Estimates, from a fitted model

For each compound: ML-estimated bulk modulus B [GPa]; ML-estimated Debye temperature Θ_D [K]; ML-estimated atomic volume Ω [Å³]; ML-estimated formation energy [eV/at.]; ML-estimated room-temperature thermal conductivity [W/(m K)]
VSbP9H15O11 | 15.9 280 12.58 -0.98 2.2
Gd<sub>2</sub>ZnFeSbF<sub>7</sub> | 77 292 15.31 -3.06 1.3
Hf2.86N2.4S1.6 (I-43d) | 175 393 14.34 -1.97 9
RbErF<sub>4</sub> | 48.1 274 16.92 -3.97 2.2
SrNiSn | 53 233 24.7 -0.49 9
Ga<sub>2</sub>SiW<sub>5</sub> | 263 367 14.78 -0.09 14
Ba<sub>2</sub>CaZn<sub>2</sub>(BiO<sub>4</sub>)<sub>2</sub> | 72 290 16.25 -2.14 1.1
RbK3LaCd3F13 | 49.0 281 16.76 -3.03 1.1